Values estimated by a neural network for known or invented materials (not calculations)

Q: What does ML-r²SCAN+rVV10 give for a-Y$_{18.9}$Si$_{12.2}$Al$_{8.3}$O$_{51.5}$N$_{9.1}$ (remark: a learned potential made the glass)?
A: The formation energy is -3.17 eV atom⁻¹.

Task: estimate the ML-r2SCAN result for amorphous Ca69Zr18Ta13 (remark: a learned potential made the glass).
Answer: formation energy 0.24 eV atom⁻¹